amorphous LaSiAlTaOx (La:Si:Al:Ta = 54:20:14:12) was studied in ML-r2SCAN (remark: a learned potential made the glass), where its estimated Eg including tail states equals 4.30 eV.